Within ML-r2SCAN with HSE06 band edges, a N interstitial in ScAl16N17 (#36) (remark: further charges may be stable) is found to have a (0/-1) defect level above the top of the valence band of 2.80 eV.
Within ML-r2SCAN+rVV10 with HSE06 band edges, Mg at the Al position in AlSb (aluminium antimonide) (#186) (remark: further charges may be stable) is found to have a (0/-1) defect level above the top of the valence band of 0.04 eV.
The Cs vacancy in CsMgInAs2 (#12) was studied in ML-HSE06 (remark: further charges may be stable), where its (0/-1) defect level above the top of the valence band equals 0.06 eV.
The N vacancy in Lu5YN6 (#12) was studied in ML-DD-RSH-CAM (remark: further charges may be stable), where its (0/-1) defect level above the top of the valence band equals 1.75 eV.
C at the O position in Ag2PO3F (silver fluorophosphate) (#15) was studied in ML-DD-RSH-CAM (remark: further charges may be stable), where its (0/-1) defect level above the top of the valence band equals 2.77 eV.
Within ML-r2SCAN with HSE06 band edges, In on the Lu site in Lu5InS9 (#2) (remark: further charges may be stable) is found to have a (0/-1) defect level above the top of the valence band of 2.60 eV.
P at the Te position in Cd3Te2S (#2) was studied in ML-r2SCAN with HSE06 band edges (remark: further charges may be stable), where its (0/-1) defect level above the top of the valence band equals 0.19 eV.
Within ML-HSE06, an interstitial H atom in Pb2ZrSnO6 (#99) (remark: further charges may be stable) is found to have a (0/-1) defect level above the top of the valence band of 3.09 eV.